These calculated values have been blurred a little, so none is exact

{"formula": "monoclinic HfO2", "case": "defect pair of Sr substituting for Hf and N substituting for O", "xc": "approximate HSE06", "remark": "N_O–Sr_Hf(0) has rearranged away from the named sites; the host may rearrange around N_O–Sr_Hf(0)", "charge-state transition level (+2/0) referenced to the VBM [eV]": 2.06}
{"formula": "corundum (Al2O3)", "case": "defect pair of Si substituting for Al and Ca substituting for Al", "xc": "approximate HSE06", "charge-state transition level (0/−2) referenced to the VBM [eV]": 7.03}